According to ML-r2SCAN+U, Mn2CoCuO8 (P21) has a distance to the next conduction band of its spin of 0.08 eV.
According to ML-r2SCAN+U, BaFe5Tc2As3O18 (Imma) has a distance to the next conduction band of its spin of 0.02 eV.
At the ML-DFT (r2SCAN) level, PbNp5Se8 (I-4) shows a distance to the next conduction band of its spin of 0.02 eV.
At the ML-r2SCAN+U level, KCoV3O9 (P-6c2) shows a distance to the next conduction band of its spin of 0.01 eV.
According to ML-r2SCAN+U, CoFeAu2O4 (R-3m) has a distance to the next conduction band of its spin of 0.06 eV.
According to ML-r2SCAN+U, Cr2O3(PO4) (P21) has a distance to the next conduction band of its spin of 0.02 eV.
According to ML-r2SCAN+rVV10, Cs2ReI6 (Fm-3m) has a distance to the next conduction band of its spin of 0.10 eV.
At the ML-r2SCAN+U level, MgFe4O5 (P-1) shows a distance to the next conduction band of its spin of 0.46 eV.